The numbers that follow are not calculations or measurements: all are machine-learned estimates of what the specified method would give. Some random noise has been added.

For the relaxed work of separation (cost per unit area of detaching the film, with the impurity on the more favourable face) for the Ni(111)/baddeleyite-type ZrO2(001) interface after the addition of carbon at an areal density of 11.2 nm^-2 (remark: not checked against measurements), the surrogate DFT-r2SCAN value is 0.5 J m-2.
When Co(0001) in contact with Ta2O5(100) across an interface containing oxygen at 11.2 atoms per nm² (remark: this method failed a lab check: a work of adhesion's change between two substrates) is treated with surrogate r2SCAN+rVV10, the relaxed separation work (lower of the values for leaving the impurity on the film or on the substrate) is 0.50 J m-2.
The surrogate DFT-r2SCAN functional places the work of separation (relaxed, with the impurity staying on whichever surface gives the lower energy) for the Co(0001)/corundum-type In2O3(01-12) interface with 6.3 atoms of chlorine per square nanometre (remark: not checked against measurements) at about 0.12 J m-2.
With exchange and correlation described by surrogate DFT-r2SCAN, the relaxed separation energy per unit area for the Sb(0001)-on-NiSi(011) interface carrying sulfur at a coverage of 1.83 ML (remark: not checked against measurements) is about 0.1 J m-2.
Note on an overlayer of Cu(001) on V2C(111) with fluorine at 1/4 monolayer coverage at the buried interface (remark: this method has passed no lab check, and failed one on pairs that react): separation energy per unit area (after relaxation, impurity kept on the side that minimizes the energy) with surrogate r2SCAN+rVV10 is 1.27 J m-2.
The short answer is that the surrogate DFT-r2SCAN work of separation (relaxed separated slabs minus the joined interface, per unit area, with the impurity on its preferred side) for the Pb(111)-on-Al-terminated Ti2AlC(0001) interface carrying 4.1 atoms/nm² of silicon (remark: not checked against measurements) is about 0.63 J m-2.
Property: relaxed separation energy per unit area; system: the Be(0001)/MoB2(10-14) stack with chlorine at a coverage of 0.25 ML between the layers (remark: not checked against measurements); surrogate DFT-r2SCAN value: 0.0 J m-2.
Entry for the Ta(110)/polar orthorhombic hafnia-type HfO2(110) boundary decorated with an amount of boron equivalent to 0.89 ML (remark: this method failed a lab check: a work of adhesion's change between two substrates): surrogate r2SCAN+rVV10 relaxed separation energy per unit area = about 1.6 J m-2.
If you need the interfacial work of separation for an overlayer of Ir(111) on CeO2(111) with 11.2 atoms/nm² of carbon at the buried interface (remark: this method failed a lab check: a work of adhesion's change between two substrates), surrogate r2SCAN+rVV10 gives 1.70 J m-2.
